Predictions of a model fitted to DFT for real and hypothetical materials (not first-principles results):

[ML-r2SCAN+U] Sr6Y3Mn2Cr3Pt2O23 [C2/c, #15], at a temperature of 300 K: phonon thermal conductivity of the isotopically pure crystal = 3.23 W/(m·K)